Within ML-DFT-r2SCAN, Ca3Pd4Mn4 in Immm is found to have a rms Fermi velocity of 3.73 ×10⁵ m/s. cubic LiScRh₄O₈ in F-43m, #216 (300 K) was studied in ML-DFT-r2SCAN, where its isochoric heat capacity equals 2.70 MJ/(m³ K). tetragonal MnAlN₂ in P4/nmm, #129 was studied in ML-DFT-r2SCAN, where its size of the spin polarisation at Fermi level equals 0.3 %. triclinic Rb₃Y(PO₄)₂ in P-1, #2 was studied in ML-r²SCAN+U shifted to the HSE06 gap, where its onset of direct absorption at 10 per μm equals 7.77 eV. Nd2V2GeWO11 in Pna21 was studied in ML-r²SCAN+U (remark: 4f levels left out), where its predicted least direct gap equals 1.20 eV. Within ML-r²SCAN+rVV10, La2Au2Bi in C2 is found to have a resistivity times mean free path along worst axis of 40.8 ×10⁻¹⁶ Ω m². Within ML-r²SCAN+rVV10, triclinic Li₁₉H₁₅F₃O₂ in P-1, #2 is found to have a distance to the next valence band of 0.126 eV. Within ML-r²SCAN shifted to the HSE06 gap, tetragonal NaLiO in P4/nmm, #129 is found to have a predicted onset above band gap of 0.043 eV. orthorhombic LaMg₂B₂ in Fddd, #70 was studied in ML-DFT-r2SCAN, where its universal anisotropy index equals 1.14. trigonal Hf₄N₃F₂ in P-3m1, #164 was studied in ML-r²SCANh, where its net moment equals 0.000 μB/atom. Within ML-DFT-r2SCAN, orthorhombic Mn₆Co₅Ga in Immm, #71 is found to have a spin polarisation of current of 88 %. Within ML-r²SCAN + spin-orbit coupling, orthorhombic TlVS₃ in Cmc2₁, #36 is found to have a conduction spin splitting of 1.2 meV. Within ML-DFT-r2SCAN, rhombohedral KCs₆IrO₆ in R-3m, #166 is found to have a longitudinal sound speed of 3.03 km/s. Within ML-r²SCAN+rVV10, orthorhombic Cs₃Na₂SnP₃ in Cmce, #64 is found to have a universal anisotropy index of 0.42. Within ML-DFT-r2SCAN, orthorhombic HfIrB₄ in Fddd, #70 is found to have a largest spin moment within a sphere of 0.23 μB. Within ML-r²SCAN+U, FeAsO5 in C2/c is found to have a hole density of states mass of 9.1 m_e.